# A fitted model's guesses for possibly hypothetical materials (not calculations)

Within ML-r²SCAN with HSE06 band edges, Hf on Ta's site in ScTaO4 (space group P2/c) (remark: further charges may be stable) is found to have a transition level above valence band (0/-1) of 1.00 eV.
Within ML-HSE06, N_C in C9H3N3 (space group C2/c) (remark: further charges may be stable) is found to have a transition level above valence band (0/-1) of 2.90 eV.